Compound & Space group & Case & Method & Result \\
\hline
F$_3$HSn & P2$_1$/c & - & ML-r2SCAN+rVV10 & spin-orbit-corrected cohesive energy E$_{coh}$ 3.78 eV/atom \\
Ga$_9$Pt$_2$Ru$_2$Sr$_4$Zn$_3$ & R$\bar{3}$m & - & ML-DFT-r2SCAN & interband imaginary permittivity ε″ at 0.75 eV 38.8 \\
La$_{31}$Sr & Pm$\bar{3}$m & - & ML-DFT-r2SCAN & density of states at the Fermi level 1.34 per eV per atom \\
BaMgPd$_2$Sr & P4/nmm & - & ML-DFT-r2SCAN & lowest bare plasma energy over all polarisations 2.45 eV \\
Ca$_6$Pd$_5$Pt & Immm & - & ML-DFT-r2SCAN & interband imaginary permittivity ε″ at 0.5 eV 46 \\
In5SnSb3Te & P1 & interstitial F & ML-r2SCAN+rVV10, against HSE06's band edges & distance of the deepest charge transition level from the closer band edge 0.073 eV \\
Br$_6$LiSrY & P$\bar{3}$1c & - & ML-r2SCAN+rVV10 & electron effective mass m$_e$* along the c direction 5.1 mₑ \\
In$_{0.5625}$Ga$_{0.4375}$As$_{0.25}$P$_{0.75}$/AlAs heterostructure (substrate: GaSb(001)) & - & - & ML-HSE06 + spin-orbit coupling & predicted E$_g$(In$_{0.5625}$Ga$_{0.4375}$As$_{0.25}$P$_{0.75}$) 0.56 eV \\
Fe$_3$IrLa$_2$ & R$\bar{3}$m & - & ML-DFT-r2SCAN & interband imaginary permittivity ε″ at 2 eV 22.9 \\
Al$_{0.4375}$Ga$_{0.5625}$As$_{0.4375}$P$_{0.5625}$/Si$_{1-x}$Ge$_x$ (x = 0.625) heterostructure (substrate: Ge(110)) & - & - & ML-HSE06 + spin-orbit coupling & predicted E$_g$(Al$_{0.4375}$Ga$_{0.5625}$As$_{0.4375}$P$_{0.5625}$) 1.92 eV \\
SrGeF6 & R-3m & - & ML-DFT-r2SCAN & predicted dE_g/d ln V -3.99 eV \\
Ca$_3$O$_9$ScTa$_2$ & P$\bar{3}$m1 & - & ML-DFT-r2SCAN & luminous transmittance of a 10 nm thick film 96 % \\
Na2GeH6S3O3 & P1 & - & ML-r2SCAN+rVV10 & density-of-states mass m$_d$* for holes 5.9 mₑ \\
Au$_7$Ir$_2$La & I4/mmm & - & ML-DFT-r2SCAN & modulus of elasticity 87 GPa \\
O$_{17}$S$_{15}$Ti & Pmm2 & - & ML-r2SCAN + spin-orbit coupling & conduction-band spin-splitting constant α 0.0138 eV Å \\
Al$_6$BaRu$_6$Y$_2$ & Immm & - & ML-DFT-r2SCAN & spectral reflectance R(λ) at 450 nm 47.3 % \\